Estimates for ideal, clean interfaces

Compound; Theory; Remark; Result
CaMg2Sb2 (0001) deposited on BiSe2 (100); ML-predicted r2SCAN+rVV10; -; work of separation (WoS) 0.8 J/m^2
IrO2 (110) deposited on TaNi3 (001); ML-predicted r2SCAN+rVV10; -; work of separation (WoS) 3.1 J/m^2
Rh (110) deposited on PbTi3O7 (100); ML-predicted r2SCAN+rVV10; this method failed a lab check: work of separation; work of separation (WoS) 1.4 J/m^2
NdPt2 (100) deposited on Cs2S (100); ML-predicted r2SCAN+rVV10; this method failed a lab check: work of separation; work of separation (WoS) 0.9 J/m^2
P4/mmm TaRu(110) on P4/nmm CaHCl(001); ML-predicted r2SCAN+rVV10; this method failed a lab check: work of separation; work of separation (WoS) 0.5 J/m^2
ZrH2 (112) deposited on Pb (100); ML-predicted r2SCAN+rVV10; -; work of separation (WoS) 1.4 J/m^2
Pa-3 MgTe2(110) on I-42d ZnSnP2(110); ML-predicted r2SCAN+rVV10; -; work of separation (WoS) 0.8 J/m^2
CaCN2 (01-12) deposited on InSb (110); ML-predicted r2SCAN+rVV10; -; work of separation (WoS) 0.3 J/m^2
Pd (111) on Ni2B (101) (CuAl2 type); ML-predicted r2SCAN+rVV10; this method has passed no lab check, and failed one on pairs that react; interfacial cleavage energy 4.1 J/m^2
Fm-3m Rh(100) on Fdd2 Y3Ge5(001); ML-predicted r2SCAN+rVV10; -; work of separation (WoS) 4 J/m^2
AgMg (110) on SiO2 (100) (rutile structure); ML-predicted r2SCAN+rVV10; this method failed a lab check: a work of adhesion's change between two substrates; interfacial cleavage energy 0.5 J/m^2
I4/mmm NbGa3(101) on R-3m LiPb(10-11); ML-predicted r2SCAN+rVV10; -; work of separation (WoS) 1.8 J/m^2
Sn (100) on Sn-terminated CaSnO3 (010) (orthorhombic perovskite type); ML-predicted r2SCAN+rVV10; this method failed a lab check: a work of adhesion's change between two substrates; interfacial cleavage energy 1.1 J/m^2
CoGa3 (100) deposited on Ti3SiC2 (10-12); ML-predicted r2SCAN+rVV10; -; work of separation (WoS) 2.6 J/m^2
BaTiF6 (01-12) deposited on cubic CdSe (110); ML-predicted r2SCAN+rVV10; -; work of separation (WoS) 0.3 J/m^2
LaCd (111) deposited on LaRu2 (111); ML-predicted r2SCAN+rVV10; -; work of separation (WoS) 3 J/m^2
TbMg (110) deposited on hexagonal CdSe (11-20); ML-predicted r2SCAN+rVV10; this method failed a lab check: work of separation; work of separation (WoS) 1.5 J/m^2
MgCu2 (100) deposited on BaSe (100); ML-predicted r2SCAN+rVV10; this method failed a lab check: work of separation; work of separation (WoS) 1.2 J/m^2
TaP (001) deposited on InS (100); ML-predicted r2SCAN+rVV10; this method failed a lab check: work of separation; work of separation (WoS) 3 J/m^2
P63mc CdS(0001)B on R-3m RbTbSe2(0001); ML-predicted r2SCAN+rVV10; -; work of separation (WoS) 0.6 J/m^2
Im-3m Na(110) on Ima2 Ba2In2O5(100); ML-predicted r2SCAN+rVV10; this method failed a lab check: work of separation; work of separation (WoS) 2.2 J/m^2
Pt (001) on YB-terminated YB2 (11−21) (aluminium diboride type); ML-predicted r2SCAN+rVV10; this method has passed no lab check, and failed one on pairs that react; interfacial cleavage energy 4.7 J/m^2
Er (0001) deposited on YPt2 (111); ML-predicted r2SCAN+rVV10; -; work of separation (WoS) 3.9 J/m^2
Fm-3m Au(111) on Im-3m Cs(100); ML-predicted r2SCAN+rVV10; -; work of separation (WoS) 1.2 J/m^2
P63/mmc NbSe2(0001) on Fm-3m CaSe(100); ML-predicted r2SCAN+rVV10; this method failed a lab check: work of separation; work of separation (WoS) 0.4 J/m^2
FePt (001) deposited on Ti2InN (0001); ML-predicted r2SCAN+rVV10; -; work of separation (WoS) 5.5 J/m^2
PrHg (110) deposited on trigonal SiO2 (10-10); ML-predicted r2SCAN+rVV10; this method failed a lab check: work of separation; work of separation (WoS) 2.8 J/m^2
BiTi8O7 (010) deposited on NdRhO3 (001); ML-predicted r2SCAN+rVV10; this method failed a lab check: work of separation; work of separation (WoS) 3 J/m^2
Ga(010) on W-ended WC(0001) (tungsten carbide structure); ML-predicted r2SCAN+rVV10; this method has passed no lab check, and failed one on pairs that react; interfacial cleavage energy 3.6 J/m^2
SrPd2 (110) deposited on Ag (111); ML-predicted r2SCAN+rVV10; -; work of separation (WoS) 2 J/m^2
P6/mmm YGa2(11-20) on P6222 NbSi2(0001); ML-predicted r2SCAN+rVV10; -; work of separation (WoS) 2.9 J/m^2
Nb21S8 (100) deposited on HfSiS (001); ML-predicted r2SCAN+rVV10; -; work of separation (WoS) 1.9 J/m^2